ML estimates for possibly hypothetical materials

1. BaCaCeO4 (Pmc21, No. 26): ML-r2SCAN shear elastic modulus 46.1 GPa
2. Mn4P6N12S (I-43m, No. 217), neutral N vacancy (VN), N-rich: ML-r2SCAN defect formation energy 3.40 eV
3. MgBiSb (P1, No. 1): ML-r2SCAN+rVV10 formation energy from the elements -0.14 eV/atom
4. AlP0.75As0.25/In0.1875Al0.8125As0.1875P0.8125 heterojunction, strained to GaAs (001): ML-HSE06 with spin–orbit coupling (remark: this method failed a lab check) VBM of AlAs0.25P0.75 relative to In0.1875Al0.8125As0.1875P0.8125 -0.03 eV